## trigonal Zn2Sr2O2SeS [P3m1, No. 156], zinc-site silver, under the most favorable growth conditions for the defect
ML-r2SCAN+rVV10 with HSE06 band edges results
remark: further charges may be stable
formation energy ΔE_f with the Fermi level at the center of the bandgap: 0.6 eV

## triclinic BaAsO3 [P1, No. 1], oxygen-site nitrogen, under the most favorable growth conditions for the defect
ML-r2SCAN with HSE06 band edges results
remark: further charges may be stable
formation energy ΔE_f with the Fermi level at the center of the bandgap: 3.0 eV

## triclinic La2Si2O7 [P-1, No. 2], oxygen-site nitrogen
an ML model of the study of a defect (r2SCAN, against HSE06's band edges) results
remark: further charges may be stable
energy of formation of the defect with the Fermi energy at the gap centre, in the growth limit that favours it: 0.9 eV

## monoclinic Nb2O5 [C2/m, No. 12], niobium-site scandium, under the most favorable growth conditions for the defect
ML-r2SCAN with HSE06 band edges results
remark: further charges may be stable
formation energy ΔE_f with the Fermi level at the center of the bandgap: 1.8 eV

## tetragonal Be4Te3Se [P-4m2, No. 115], selenium-site arsenic, under the most favorable growth conditions for the defect
ML-r2SCAN with HSE06 band edges results
remark: further charges may be stable
formation energy ΔE_f with the Fermi level at the center of the bandgap: -0.2 eV

## Al2SbAs [I-42d], Mg on Al's site
an ML model of the study of a defect (r2SCAN+rVV10, against HSE06's band edges) results
remark: further charges may be stable
energy of formation of the defect with the Fermi energy at the gap centre, in the growth limit that favours it: 0.4 eV

## Y2O2(SeO3) [Aem2], Y vacancy, in the growth that favours it most
ML-r2SCAN+rVV10 with HSE06 band edges results
remark: further charges may be stable
formation energy ΔE_f with the Fermi level at the center of the bandgap: 2.1 eV

## rhombohedral Sc2O3 [R-3c, No. 167], hydrogen interstitial
an ML model of the study of a defect (r2SCAN, against HSE06's band edges) results
remark: further charges may be stable
energy of formation of the defect with the Fermi energy at the gap centre, in the growth limit that favours it: 1.1 eV

## InSb [P63mc], V on In's site, in the growth that favours it most
ML-r2SCAN+rVV10 with HSE06 band edges results
remark: further charges may be stable
formation energy ΔE_f with the Fermi level at the center of the bandgap: 1.3 eV

## tetragonal AlGaCu2Te4 [I-4, No. 82], vacant copper site, under the most favorable growth conditions for the defect
ML-r2SCAN with HSE06 band edges results
remark: further charges may be stable
formation energy ΔE_f with the Fermi level at the center of the bandgap: -0.4 eV

## triclinic SnHf7O16 [P-1, No. 2], interstitial hafnium, under the most favorable growth conditions for the defect
ML-r2SCAN with HSE06 band edges results
remark: further charges may be stable
formation energy ΔE_f with the Fermi level at the center of the bandgap: 3.8 eV

## monoclinic RuFe15P64 [C2, No. 5], phosphorus-site oxygen, under the most favorable growth conditions for the defect
ML-r2SCAN with HSE06 band edges results
remark: further charges may be stable
formation energy ΔE_f with the Fermi level at the center of the bandgap: 2.3 eV

## ZnZr4(AsO4)6 [R-3], Zn vacancy, in the growth that favours it most
ML-r2SCAN with HSE06 band edges results
remark: further charges may be stable
formation energy ΔE_f with the Fermi level at the center of the bandgap: 1.1 eV

## monoclinic Cd2SO6H2 [C2/c, No. 15], cadmium-site indium, under the most favorable growth conditions for the defect
ML-r2SCAN with HSE06 band edges results
remark: further charges may be stable
formation energy ΔE_f with the Fermi level at the center of the bandgap: -0.2 eV

## SrGa2O4 [P21/c], Ag on Ga's site, in the growth that favours it most
ML-r2SCAN with HSE06 band edges results
remark: further charges may be stable
formation energy ΔE_f with the Fermi level at the center of the bandgap: 2.4 eV

## orthorhombic Be2CdSe3 [Fdd2, No. 43], germanium interstitial
an ML model of the study of a defect (r2SCAN, against HSE06's band edges, with one trapped carrier's self-interaction removed) results
remark: further charges may be stable
energy of formation of the defect with the Fermi energy at the gap centre, in the growth limit that favours it: 3.5 eV

## tetragonal SnBaO3 [P4mm, No. 99], tin-site carbon
an ML model of the study of a defect (r2SCAN, against HSE06's band edges, with one trapped carrier's self-interaction removed) results
remark: further charges may be stable
energy of formation of the defect with the Fermi energy at the gap centre, in the growth limit that favours it: 2.5 eV

## BaNb2O6 [Pbam], Co on Nb's site, in the growth that favours it most
ML-r2SCAN with HSE06 band edges results
remark: further charges may be stable
formation energy ΔE_f with the Fermi level at the center of the bandgap: 1.2 eV

## tetragonal ZnGeP2 [I-42d, No. 122], germanium-site aluminum
an ML model of the study of a defect (r2SCAN, against HSE06's band edges) results
remark: further charges may be stable
energy of formation of the defect with the Fermi energy at the gap centre, in the growth limit that favours it: -0.2 eV

## monoclinic NbLuO4 [C2/c, No. 15], zinc interstitial
an ML model of the study of a defect (r2SCAN, against HSE06's band edges) results
remark: further charges may be stable
energy of formation of the defect with the Fermi energy at the gap centre, in the growth limit that favours it: 1.0 eV

## AgScP2S6 [P-31c], Br on S's site, in the growth that favours it most
ML-r2SCAN+rVV10 with HSE06 band edges results
remark: further charges may be stable
formation energy ΔE_f with the Fermi level at the center of the bandgap: 1.5 eV

## monoclinic TiMgAc2S6 [C2/m, No. 12], vacant sulfur site, under the most favorable growth conditions for the defect
ML-r2SCAN with HSE06 band edges results
remark: further charges may be stable
formation energy ΔE_f with the Fermi level at the center of the bandgap: -0.4 eV

## Na2HgSiS4 [I-4], Si on Hg's site, in the growth that favours it most
ML-r2SCAN+rVV10 with HSE06 band edges results
remark: further charges may be stable
formation energy ΔE_f with the Fermi level at the center of the bandgap: 1.2 eV

## AcScN2 [R-3m], interstitial Co
an ML model of the study of a defect (r2SCAN, against HSE06's band edges) results
remark: further charges may be stable
energy of formation of the defect with the Fermi energy at the gap centre, in the growth limit that favours it: 1.8 eV

## Ba2ZrTiO6 [Fm-3m], Nb on Zr's site, in the growth that favours it most
ML-r2SCAN with HSE06 band edges results
remark: further charges may be stable
formation energy ΔE_f with the Fermi level at the center of the bandgap: -1.1 eV

## Mg2HgF6 [P42/mnm], Sc on Hg's site, in the growth that favours it most
ML-r2SCAN with HSE06 band edges results
remark: further charges may be stable
formation energy ΔE_f with the Fermi level at the center of the bandgap: 0.0 eV

## Cu2CdGeSe4 [I-42m], Zn on Cd's site, in the growth that favours it most
ML-r2SCAN with HSE06 band edges results
remark: further charges may be stable
formation energy ΔE_f with the Fermi level at the center of the bandgap: 0.1 eV

## CdBeTe2 [I-42d], N on Te's site, in the growth that favours it most
ML-r2SCAN+rVV10 with HSE06 band edges results
remark: further charges may be stable
formation energy ΔE_f with the Fermi level at the center of the bandgap: 2.6 eV

## tetragonal Ga8MgSi3 [P4_1, No. 76], cobalt interstitial
an ML model of the study of a defect (r2SCAN, against HSE06's band edges) results
remark: further charges may be stable
energy of formation of the defect with the Fermi energy at the gap centre, in the growth limit that favours it: 1.9 eV

## monoclinic SrCa2As2O8 [P2_1/c, No. 14], strontium-site lithium, under the most favorable growth conditions for the defect
ML-r2SCAN with HSE06 band edges results
remark: further charges may be stable
formation energy ΔE_f with the Fermi level at the center of the bandgap: 0.8 eV

## trigonal Bi2YLi2Na [P-3m1, No. 164], yttrium-site zinc, under the most favorable growth conditions for the defect
ML-r2SCAN with HSE06 band edges results
remark: further charges may be stable
formation energy ΔE_f with the Fermi level at the center of the bandgap: 0.9 eV

## MgPbP14 [Pnma], Mg vacancy, in the growth that favours it most
ML-r2SCAN with HSE06 band edges results
remark: further charges may be stable
formation energy ΔE_f with the Fermi level at the center of the bandgap: 1.3 eV